SrCl2 (strontium chloride) (space group #225) was studied in ML-r2SCAN+rVV10 (remark: without LO-TO splitting), where its highest phonon wavenumber at q = 0 (without LO–TO splitting) equals 182 cm^-1.
Within ML-HSE06, Sr3(AsO4)2 (strontium arsenate) (space group #166) (remark: without LO-TO splitting) is found to have a highest phonon wavenumber at q = 0 (without LO–TO splitting) of 879 cm^-1.